Output of a DFT surrogate for materials that may not exist (not first-principles results)

At the ML-r²SCAN level, Na2KBi2NbV2O12 (space group P-1) (temperature: 300) shows an average lattice thermal conductivity κL at 300 K without isotope scattering (Boltzmann transport equation, r2SCAN) of 1.07 W/(m K).